ML estimates for materials that may not exist:

amorphous SrO-SiO2 (molar ratio 58:42) was studied in ML-r2SCAN meta-GGA (remark: a learned potential made the glass), where its estimated energy gap including band tails equals 4.06 eV. Within ML-HSE06 with spin–orbit coupling, the Ga0.4375In0.5625As–Ga0.625Al0.375As heterointerface, (001) orientation, at the in-plane lattice constant of GaAs (remark: this method failed a lab check) is found to have a valence band offset of In0.5625Ga0.4375As with respect to Al0.375Ga0.625As of 0.41 eV. Ra4RuNbO8 [Cmmm] was studied in ML-r2SCAN meta-GGA, where its effective mass (holes) equals 5.9 m0. LiCoPtS4 [Imma] was studied in ML-HSE06 hybrid DFT, where its estimated energy band gap equals 1.93 eV. Fm-3m TaN(100) on Pca21 ZrO2(210) was studied in ML-r²SCAN+rVV10 with HSE06 band edges (remark: this method failed a lab check), where its φ_Bn equals 1.02 eV. Within ML-r²SCAN+U, the (10-2) facet of MgNiB2O5 [P-1] is found to have an ionization potential (IP) of 6.40 eV. Within ML-HSE06 hybrid DFT, the (001) facet of Rb2VO(As2O7) [P2_12_12_1] (from the bulk band edges) is found to have an ionization potential (IP) of 6.65 eV. AlP0.625Sb0.375/Hg0.125Cd0.3125Mg0.5625S on GaAs(001) was studied in ML-HSE06 with spin–orbit coupling (remark: this method failed a lab check), where its conduction band offset of Hg0.125Cd0.3125Mg0.5625S with respect to AlP0.625Sb0.375 equals -0.39 eV. The (11-1) surface of Zr3TaTi6N9 [P21/c] was studied in ML-r2SCAN meta-GGA, where its WF equals 2.55 eV. The (11-1) facet of Sn2PoSe6 [C2/m] (from the bulk band edges) was studied in ML-r²SCAN+rVV10, where its ionization potential (IP) equals 5.84 eV. BaMgO2 [R-3m] was studied in ML-r²SCANh, where its E_form equals -2.53 eV atom⁻¹. Sn(AsO4)F [Pnma] was studied in ML-r2SCAN meta-GGA (remark: without LO-TO splitting), where its maximum zone-center phonon frequency (no LO-TO splitting) equals 981 cm⁻¹.